Predictions of a model fitted to DFT for real and hypothetical materials (not calculations).

Compound & Symmetry & Functional & Formation energy [eV/atom] \\
\hline
orthorhombic As$_4$Ba$_2$SiTi & #70 & ML-DFT-r2SCAN & -0.96 \\
hexagonal CoSeSiTe$_3$ & #187 & ML-r2SCAN+rVV10 & -0.10 \\